These calculated values have been blurred a little, so none is exact.

Turning to interstitial F at the Si$_{0.5}$Ge$_{0.5}$/Si(001) interface (at a coverage of 0.84 × 10¹⁴ atoms cm⁻²) (remark: the alloy is an ordered stand-in), the approximate r²SCAN segregation energy from bulk Si amounts to about 0.04 eV.
The band offset CBM(Al$_{0.9375}$Ga$_{0.0625}$As$_{0.625}$P$_{0.375}$) − CBM(GaAs) obtained with approximate HSE06 + spin-orbit coupling for the GaAs/Al$_{0.9375}$Ga$_{0.0625}$As$_{0.625}$P$_{0.375}$ interface, strained to GaAs (001) is about -0.10 eV.
The E$_{m}$ along [0 0 1] for Li migration by the interstitial mechanism in HfO2 (Pca21, polar orthorhombic, charge +1), according to approximate HSE, is about 0.99 eV.
If approximate r²SCAN is used for Be$_{\mathrm{i}}$ diffusion in θ-alumina (+2 charge state), the resulting upper-bound estimate of the (2 0 $\bar{1}$) in-plane migration energy barrier is about 1.5 eV.
Going by approximate r²SCAN+rVV10 with HSE06 band edges, the band offset CBM(InGaAs$_{2}$) − CBM(ScNiSb) for InGaAs$_{2}$ (100) [zincblende (110)] on ScNiSb (110) should be -1.1 eV.
The work of interfacial separation per unit area that approximate r²SCAN+rVV10 assigns to La (111)/Ti$_{2}$N (111) (anti-rutile structure) is 2.00 J/m^2.
With the approximate r²SCAN+rVV10 with HSE06 band edges functional, the band offset VBM(WSi$_{2}$N$_{4}$) − VBM(PtTeSe) for the 2D heterostructure PtTeSe/WSi$_{2}$N$_{4}$ (remark: this method failed a lab check: barrier for holes) works out to 0.0 eV.
Based on approximate r²SCAN, the segregation energy from bulk Si for interstitial Li at the Si$_{0.5}$Ge$_{0.5}$/Si(001) interface (at a coverage of 0.84 × 10¹⁴ atoms cm⁻²) (remark: the alloy is an ordered stand-in) is estimated at about -0.08 eV.
What does approximate HSE give for the complex binding energy (neutral defects, > 0 is attractive) of H$_{\mathrm{i}}$–Al$_{\mathrm{Ge}}$ in α-quartz germanium dioxide (P3$_{1}$21)? 4.90 eV.
Note on H$_{\mathrm{i}}$–N$_{\mathrm{S}}$ in 2H-molybdenum disulfide (P6$_{3}$/mmc): complex binding energy (neutral defects, > 0 is attractive) with approximate HSE is 3.19 eV.
Using approximate r²SCAN with HSE06 band edges, we find that the p-SBH for PtSn on Ga2AsP(001) (remark: this method failed its lab check) is 1.11 eV.
Here the n-SBH for Zr$_{2}$Ni (110)/Na$_{2}$O (111) (remark: this method failed a lab check: a barrier's change between two metals on one substrate) is given by approximate r²SCAN+rVV10 with HSE06 band edges as 0.27 eV.
For Ta$_{\mathrm{Hf}}$–Al$_{\mathrm{Hf}}$ in monoclinic hafnium oxide, the ε(1+/0) − E$_{v}$ at the approximate HSE level of theory is 0.1 eV.
